# Predictions of a model fitted to DFT for possibly hypothetical materials (not calculations)

compound & functional & remark & static dielectric constant \\
\hline
amorphous Ge3Se92S5 & ML-r2SCAN & a learned potential made the glass & 7.9 \\
amorphous In54W35Sn6Ga5 oxide & ML-r2SCAN & a learned potential made the glass & 14.2 \\
non-crystalline yttrium silicon oxynitride (Y0.64Si0.36O1.395N0.19) & ML-r2SCAN & a learned potential made the glass & 14.2 \\
non-crystalline Ga0.58Te0.24S0.18 & ML-r2SCAN & a learned potential made the glass & 17.3 \\
amorphous Zn57In27Al16 oxide & ML-r2SCAN & a learned potential made the glass & 12.9 \\
non-crystalline Te0.72S0.19Ge0.09 & ML-r2SCAN & a learned potential made the glass & 28.2 \\
non-crystalline silicon aluminum boron oxynitride (Si0.67Al0.27B0.06O1.38N0.303) & ML-r2SCAN & a learned potential made the glass & 5.44 \\
amorphous Si79Zr17La4 oxide & ML-r2SCAN & a learned potential made the glass & 5.88 \\